Rough figures, taken from calculations and perturbed at random

| Formula | Symmetry | System | Functional | Remark | Result |
|---|---|---|---|---|---|
| 2H-WS$_2$ | - | Cl–Cl complex (ClS–ClS) | approximate hybrid DFT (HSE06) | - | association energy (positive means attraction) for $\mathrm{Cl_{S}}^{0}$ + $\mathrm{Cl_{S}}^{+1}$ -> ($\mathrm{Cl_{S}}$–$\mathrm{Cl_{S}}$)$^{+1}$ 0.36 eV |
| polar orthorhombic HfO$_2$ | - | interstitial Al diffusion, charge state +1 | approximate DFT (r2SCAN) | - | migration energy barrier along the [0 0 1] direction 1.64 eV |
| cubic diamond (C) | - | C–As complex ($\mathrm{C_{i}}$–$\mathrm{As_{C}}$) | approximate hybrid DFT (HSE06) | - | association energy (positive means attraction) for $\mathrm{As_{C}}^{+1}$ + $\mathrm{C_{i}}^{+1}$ -> ($\mathrm{As_{C}}$–$\mathrm{C_{i}}$)$^{+2}$ 0.25 eV |
| HfSiO$_4$ | I4$_1$/amd | Si–N complex (SiHf–NO) | approximate hybrid DFT (HSE06) | - | transition level ε(−1/−2) measured from the VBM 5.42 eV |
| wurtzite GaN | P6$_3$mc | Li–Sc complex ($\mathrm{Li_{i}}$–$\mathrm{Sc_{Ga}}$) | approximate hybrid DFT (HSE06) | - | association energy (positive means attraction) for Fermi level at the valence band maximum 0.22 eV |
| θ-Al$_2$O$_3$ | - | interstitial Ru diffusion, charge state +1, unpaired electrons: 1 | approximate DFT (r2SCAN) | - | migration energy barrier along the [0 1 0] direction 0.45 eV |
| α-quartz SiO2 | P3221 | Al on Si's site next to S on O's site | approximate hybrid DFT (HSE06) | - | association energy (positive means attraction) for neutral pair from neutral constituents 2.21 eV |
| h-BN | P6$_3$/mmc | vacancy–Be complex (VN–BeB) | approximate hybrid DFT (HSE06) | - | association energy (positive means attraction) for neutral pair from neutral constituents 5.64 eV |
| anatase TiO$_2$ | - | interstitial Cl diffusion, charge state +1 | approximate DFT (r2SCAN) | - | (0 0 1) in-plane migration barrier 0.86 eV |
| CaF2 | Fm-3m | P migration by the interstitial mechanism, fluorite-type, charge +5 | approximate DFT (r2SCAN) | 7 of the search's elastic bands or relaxations gave no result, which could hide a lower path; In r2SCAN a form with the displaced host atom further from the guest, or the host further rearranged, lies up to 0.1 eV below the lowest compact form; In r2SCAN the search met a form with two or more host atoms on other elements' sites, 2.6 eV under the path's top | 3D migration barrier 2.64 eV |
| InGaAs2 | P-4m2 | Pt migration by the interstitial mechanism, ordered zinc-blende, charge 0 | approximate DFT (r2SCAN) | - | 3D migration barrier 0.22 eV |
| cubic Sc$_2$O$_3$ | Ia-3 | H interstitial defect ($\mathrm{H_{i}}$) | approximate hybrid DFT (HSE06) | - | transition level ε(+1/−1) measured from the VBM 3.43 eV |
| cubic BAs | F-43m | Si on As's site next to interstitial H | approximate hybrid DFT (HSE06) | - | association energy (positive means attraction) for Fermi level in the middle of the gap 1.42 eV |
| monoclinic Ga$_2$O$_3$ | - | Mg replacing Ga (MgGa) | approximate hybrid DFT (HSE06) | - | transition level ε(0/−1) measured down from the CBM 3.24 eV |
| diamond-cubic Ge | - | interstitial C diffusion, charge state 0, unpaired electrons: 2 | approximate DFT (r2SCAN) | - | 3D migration barrier 0.77 eV |
| HfZrO4 | Pc | Mg on Hf's site next to interstitial H, an ordered alloy | approximate hybrid DFT (HSE06) | - | association energy (positive means attraction) for Fermi level in the middle of the gap 0.66 eV |